ML-r²SCAN gives AlTa<sub>3</sub>N<sub>6</sub> [P-1] a heat of formation of -1.24 eV/atom.